However they are worded, all statements below give machine-learned estimates of the named method's results, not calculations or measurements. Some random noise has been added.

Within ML-predicted HSE06 hybrid DFT, the pair binding energy for neutral defects (positive means attraction) for a Zn–Ca defect pair (Zn_i–Ca_Si) in diamond cubic Si comes to about 3.1 eV.
The value we adopt for the ML-predicted r2SCAN meta-GGA minimum segregation energy (interface minus semiconductor interior, at the most favourable site) of Al₂Mg₂O₅ on Si(001) with interstitial Ta at the interface (remark: an idealized interface; a learned potential made the glass) is about -0.3 eV.
Question: For the oxygen-carbon pair (O_N–C_i) in c-BN, what is the binding energy (positive if they attract) (between neutral defects) in ML-predicted HSE06 hybrid DFT? Answer: 2.8 eV.
The ML-predicted HSE06 hybrid DFT number for the attachment energy (one extra neutral interstitial joining a neutral cluster, positive if bound) of a vacancy decorated with four Sb on adjacent substitutional sites in elemental silicon after capturing an extra N atom between lattice sites is 0.6 eV.
In this work, the dopant segregation energy for one S atom in an interstitial position at the interface that SiGe(110) forms with Zr₂Si (remark: an idealized interface) at the ML-predicted r2SCAN meta-GGA level is -2.98 eV.
In the case of the Au(111)/IrO₂(110) (rutile type) stack with an amount of Cl equivalent to 0.20 ML between the layers (remark: this method has passed no lab check, and failed one on pairs that react), the relaxed adhesion energy (work per area to split the interface, minimized over which surface keeps the impurity) from ML-predicted r²SCAN+rVV10 is 1.1 J/m².
For Y₀.₆B₀.₄O₁.₅ on Si(001) with substitutional C at the interface (remark: an idealized interface; a learned potential made the glass), the ML-predicted r2SCAN meta-GGA dopant segregation energy is -1.82 eV.
The ML-predicted HSE06 hybrid DFT result for the binding energy (positive if they attract) (between neutral defects) of an Ag–H defect pair (Ag_{In}–H_{i}) in zinc-blende InP (F-43m, no. 216) is 1.9 eV.
Applied to the complex formed by arsenic substituting for silicon and antimony substituting for germanium in zincblende Si0.5Ge0.5 (F-43m, an ordered alloy), ML-predicted HSE06 hybrid DFT gives the binding energy (energy cost of separating the pair) for neutral pair from neutral constituents as 0.4 eV.
Applied to a complex of the B interstitial and the B interstitial (B_i–B_i) in B4 ZnO, ML-predicted HSE06 hybrid DFT gives the association energy (positive = bound) for neutral pair from neutral constituents as about 0.7 eV.
For an interstitial Fe atom at the junction of Ti and Ge(110) (remark: an idealized interface), the ML-predicted r2SCAN meta-GGA segregation energy is -2.54 eV.
The value we adopt for the ML-predicted r2SCAN meta-GGA work of adhesion (energy per area to part the interface into relaxed surfaces, leaving the impurity where the energy is lower) of the Os(0001)/W-terminated WC(0001) (tungsten carbide type) junction incorporating 0.69 ML of N (remark: not checked against measurements) is 3.0 J/m².
Question: For the Pd–H complex (Pd_Ge–H_i) in diamond-cubic Ge, what is the binding energy (neutral pair from neutral constituents, energy released on pairing) in ML-predicted HSE06 hybrid DFT? Answer: 1.6 eV.
ML-predicted HSE06 hybrid DFT puts the binding energy (positive if they attract) (between neutral defects) for the As_Si-Zr_Ge associate in zinc-blende SiGe (F-43m, modeled as an ordered alloy) at 0.8 eV.
The ML-predicted r2SCAN meta-GGA relaxed work of separation (impurity left on the energetically preferred surface) for Au(001) on IrO₂(100) (rutile type) with 1.3e15 Al atoms per square centimetre between them (remark: not checked against measurements) is 1.73 J/m².
